# Learned estimates of DFT results for possibly hypothetical materials

## Cu3Ga3SiSe8 in P-4
ML-r²SCAN results
maximum e_31,f of a clamped film: 0.061 C/m2

## tetragonal BaBiNiO6 in #102
ML-r2SCAN+U and HSE06 results
maximum e_31,f of a clamped film: 0.43 C/m2

## rhombohedral Ag3F3O3S in #146
ML-r²SCAN results
maximum e_31,f of a clamped film: 0.66 C/m2

## hexagonal O4Tl3V in #173
ML-r²SCAN results
maximum e_31,f of a clamped film: 0.272 C/m2